Estimates, from a fitted model

For each compound: ML-estimated Debye characteristic temperature [K]; ML-estimated bulk modulus [GPa]; ML-estimated melting point [K]; ML-estimated average volume per atom [Å^3]; ML-estimated modulus of rigidity [GPa]
cubic Fe7Nb3 (I-43m): 441 212 1800 13.1 92
CeNF: 392 129 2100 14.7 61
Cd2Ge2Sb2OF2: 183 42.1 850 21 18.3
YSiRh2C: 361 177 2000 14.6 84
NiLuAs2: 265 104 1500 17.4 46.9
Y0.85Zr0.15: 239 44.5 1600 31 25.1
LuZn2Pd5: 287 145 1600 15.4 55
Pt3HoDyLu: 215 124 2100 21 46.0
Na4In3S: 209 27.5 840 26 13.1
Pb0.1Sn0.9Se0.19Te0.81: 193 40.9 980 31 21.4
Lu5F3: 249 84 1800 18.8 41.9
Ce3CO: 274 88 2000 21 43.0
Fe1.56Rh0.44: 373 158 1600 12.7 66
Li4NiH4: 646 36.0 830 8.8 32.1
Pb0.08Sn0.92Se0.4Te0.6: 194 43.2 980 30 21.2
CaOs4Sb12: 268 109 1500 24 54
Ru2InTm3: 228 96 1500 21 41.5
Ru3Cs2As3: 183 35.1 1400 26 20.0
Yb0.9Y0.1AgCu4: 278 109 1200 15.1 40.0
ZnCoCe: 215 68 1000 18.5 24.4
Ti5.024Si2.488Ge0.04Al0.448: 559 136 2200 15.6 90
Ga3As: 272 53 610 21 33.5
Hf0.94Sn0.06F4: 369 83 1200 12.6 46.9
Ni2AlTi5: 436 133 1500 15.3 60
BaIr2As2: 239 83 1800 21 46.5
ZnCa2O3: 523 114 1900 12.8 64
ZnTl2Pd5: 221 135 1300 16.1 39.0
Ba2FeO6Os: 391 146 1800 13.2 69
Ni3La2Te2: 209 70 1500 22 26.0
Ti3K2Ge3: 266 43.1 1400 23 26.0
Lu0.73Sc0.27MnSi: 363 111 1700 17.1 68
SmN2Ge2: 393 104 1500 15.4 65